Machine-learning estimates for real and hypothetical materials

ML-r²SCAN run on ZrTl4FeTe2O12 (Cmcm) finished: predicted band gap = 0.50 eV
ML-r2SCAN+rVV10 run on amorphous Hf92Si8 oxynitride with 80% N (remark: a learned potential made the glass) finished: mass density ρ_m = 9.89 g cm⁻³
ML-r²SCAN run on NaLaGe (No. 216) finished: predicted band gap = 0.66 eV
ML-HSE06 on a learned potential's paths run on Hf2ZrS6 (No. 12), Zr vacancy (V_Zr) diffusion, ion charge: 3, path: the easiest finished: activation barrier for hopping = 1.59 eV
ML-LDA run on Sr3Nd2F12 (No. 5) finished: incompressibility = 90 GPa
ML-r²SCAN run on crystalline Nb3W on amorphous Al2O3 with 4.5 O/nm² between them (remark: a learned potential made the glass; this method failed a lab check) finished: gate electrode EWF = 4.18 eV
ML-r²SCAN run on ScV6Si9TcPt3 (No. 107) finished: ΔE_f = -0.65 eV atom⁻¹
ML-HSE06 with spin–orbit coupling run on InAs0.5P0.5/In0.25Ga0.75As, coherently strained to (001)-oriented InAs (remark: this method failed a lab check) finished: valence-band edge of InAs0.5P0.5 above that of In0.25Ga0.75As = -0.38 eV
ML-r²SCAN run on a-W0.6Hf0.4O1.04N1.04 (remark: a learned potential made the glass) finished: ε(0) = 20.7
ML-r2SCAN+D3 run on amorphous Ga16Si14Se70 (remark: a learned potential made the glass) finished: formation energy per atom = -0.37 eV atom⁻¹
ML-r²SCAN run on TlGdBeF6 (P21/m), (101) surface, from the bulk band edges finished: ionization potential (IP) = 7.82 eV
ML-r2SCAN+rVV10 with HSE06 band edges run on CdTe(110) deposited on MoSe2(0001), lattice match 2 finished: valence-band edge of CdTe above that of MoSe2 = -0.14 eV
ML-r2SCAN+U run on Ag2Mn(AsO3)2 (R-3), at 300 K finished: isotopically pure lattice thermal conductivity = 1.10 W/(m·K)
ML-r2SCAN+rVV10 run on MgTiCN (R3m) finished: incompressibility = 188 GPa
ML-r2SCAN+rVV10 run on BaWO4(001)/ZnO(10-10) (remark: this method failed a lab check) finished: work of separation = 1.02 J/m^2
ML-r²SCAN run on LuPd2 (No. 227) finished: electron-phonon resistivity at 300 K = 25.4 micro-ohm cm